Machine-learning estimates, not calculations

alpha-quartz SiO2, 1NN complex of Na at an interstitial site with one Fe atom in an interstitial position / ML-predicted HSE06 (remark: shallow levels aren't counted) / energy of the +2/+1 transition above the valence band top 3.12 eV
θ-Al2O3, S on O's site next to a vacancy of Al / ML-predicted HSE06 / binding energy (positive if they attract) (S_O(+1) + v_Al(-1) → S_O–v_Al(0)) 5.01 eV